* 1L-HfS₂/Ni(100): ML-r²SCAN+rVV10 unrelaxed work of adhesion 1.76 J m-2
* K₃AmY₂S₆ in C2/m, #12, at 300 kelvin: ML-r²SCAN+rVV10 isotopically pure lattice thermal conductivity 3.4 W/mK
* VPd₂Pt₈ in C2/m, #12: ML-r2SCAN compression modulus 249 GPa
* (0 1 0)-oriented Ti₃CoAg₇Pt₅ surface in Immm, #71: ML-r²SCAN+rVV10 work function 4.50 eV
* Y₃Ta₃Cu₆Sn₇ in P-1, #2: ML-r2SCAN estimated energy band gap 0.00 eV
* C4H9CdCl3N2O in P21/c: ML-r²SCAN+rVV10 effective mass of electrons 1.18 mₑ
* (0 0 1)-oriented DyTaC₂ surface in Pnma, #62: ML-r2SCAN work function 4.26 eV
* H₁₉C₁₁N₃O₆ in C2/c, #15: ML-r²SCAN+rVV10 hole effective mass m_h* 8.6 mₑ